Estimates only: a machine-learned model predicted what each named method would give, and no value below is a calculation or measurement. Some random noise has been added.

For reference, the surrogate HSE06 association energy (energy released on pairing, with all species neutral) for a pair of adjacent defects in BN (F-43m) comprising vanadium occupying one B site and an extra Pd atom between lattice sites is 2.1 eV.
If surrogate HSE06 is used for an extra Fe atom between lattice sites and one O atom in an interstitial position side by side in rutile SnO2 (remark: all defects neutral), the resulting binding energy is 1.6 eV.
What does surrogate HSE06 give for the association energy (energy released on pairing, with all species neutral) of the first-neighbour pair formed by Ni at an interstitial site and O on the As sublattice in zinc-blende AlAs? 0.97 eV.
In this work, the defect-pair binding energy for substitutional Sb on the O site immediately neighbouring substitutional As on the O site in wurtzite BeO (remark: all defects neutral) at the surrogate HSE06 level is about 2.0 eV.
Our surrogate HSE06 estimate of the defect-pair binding energy for S occupying one F site immediately neighbouring B at an interstitial site in CaF2 (remark: all defects neutral) is 7.57 eV.
In this work, the pair binding energy (energy of the isolated neutral defects minus that of the neutral pair) for the 1NN complex of an adsorbed Ta atom with O substituting for S in monolayer WS2 at the surrogate HSE06 level is 1.23 eV.
Going by surrogate HSE06, the pairwise binding energy for the 1NN complex of the Se_C substitutional defect with interstitial Co in 3C-SiC (remark: all defects neutral) should be 0.31 eV.
At the surrogate HSE06 level, the complex binding energy (sum of the two neutral formation energies minus that of the neutral pair) for cubic BN with one As atom in place of a host N atom sitting right next to one Se atom in place of a host N atom is 0.4 eV.
With the surrogate HSE06 functional, the binding energy (cost of moving the two defects far apart, all species neutral) for the nearest-neighbour pair of Ta occupying one Hf site and Pd at a site normally held by Hf in monoclinic HfO2 works out to 4.6 eV.
Applied to a pair of adjacent defects in monolayer WSe2 comprising an adsorbed S atom and N substituting for Se, surrogate HSE06 gives the association energy (energy released on pairing, with all species neutral) as 1.0 eV.
Within surrogate HSE06, the binding energy (cost of moving the two defects far apart, all species neutral) for the Mo interstitial adjacent to the H_O substitutional defect in Sc2O3 comes to about 2.62 eV.
Density functional theory with surrogate HSE06 puts the neutral complex binding energy for the first-neighbour pair formed by the Ag-on-Ga substitution and a vacancy left by a missing As atom in InGaAs2 at 1.57 eV.
